Estimates, from a fitted model

# ML-estimated static dielectric constant ε(0); ML-estimated Young's modulus E [GPa]; ML-estimated average volume per atom [Å³]
MnO3Rb2 (C2/m, #12), 8.8, 55, 17.5
Ba0.49HfPb0.51O3, 56, 210, 14.4
NiO6SZn2, 8.4, 110, 11.3
Ca2O17P6, 6.2, 75, 13.2
WO1.2F1.8, 10.4, 110, 13.3
EuNbO6Sr2, 31.5, 170, 14.3
CuMo2O11P2, 10.0, 90, 12.3
GaKO8Te2, 9.2, 90, 14.2
O4SeZn2, 8.9, 59, 13.7
Al4O4Si, 8.4, 160, 13.7
AgH3As2O7, 7.4, 39, 11.5
CoO4Sm2, 22.8, 170, 12.9
YbTiNbO6, 27.2, 200, 11.8
Sc0.99Eu0.01PO4, 10.2, 210, 10.6
La1.99Eu0.01O2Te (P-3m1, #164), 18.5, 100, 22
INdO, 12.2, 56, 25